interface of In0.375Al0.0625Ga0.5625P with In0.1875Al0.8125P, (110) orientation, at the in-plane lattice constant of GaAs0.1875P0.8125
functional: ML-HSE06 + SOC
remark: this method failed a lab check
valence-band edge of In0.375Al0.0625Ga0.5625P above that of In0.1875Al0.8125P: 0.51 eV

Ag3Sn3Bi9Te7 (P-62m)
functional: ML-GGA-PBEsol
resistivity ρ at 300 K: 97 μΩ·cm

RhBa2GeSi (C2/m, #12)
functional: ML-r²SCAN
estimated VBM–CBM gap: 0.00 eV

Au5Mg4Ge (P4/mmm, #123)
functional: ML-r²SCAN
formation enthalpy: -0.43 eV per atom

PdNiGaScMg (P3m1, #156), neutral Ga vacancy (VGa), in the gallium-rich limit
functional: ML-r²SCAN
ΔE_f: 2.30 eV

In3SbS3 (11-1) (Pm, #6)
functional: ML-r2SCAN+rVV10
E_surf: 0.44 J/m2

Y3LiS4 (Pm-3m, #221)
functional: ML-r²SCAN
shear modulus μ: 54 GPa

TiO2(110) [P4_2/mnm]/orthorhombic OsAs2(010) heterojunction
functional: ML-r2SCAN+rVV10 with HSE06 band edges
valence-band edge of TiO2 above that of OsAs2: -2.03 eV

AgFe2As4O14 (P-1, #2), at T = 300 K
functional: ML-r²SCAN
isotopically pure κ_ph: 1.83 W/(m K)

CaO2 (130) (Immm, #71)
functional: ML-r2SCAN+rVV10
E_surf: 0.65 J/m2

In0.1875Al0.6875Ga0.125N/In0.25Al0.625Ga0.125N on GaN(0001)
functional: ML-HSE06 + SOC
remark: this method failed a lab check
valence-band edge of In0.1875Al0.6875Ga0.125N above that of In0.25Al0.625Ga0.125N: -0.14 eV

V2La2Li2BaTe3O20 (P-31c, #163), Zn substitutional on Li (Zn_Li), defect formation energy minimized over growth conditions
functional: ML-r2SCAN with HSE06 band edges
remark: further charges may be stable
formation energy for E_F in the middle of the band gap: -0.05 eV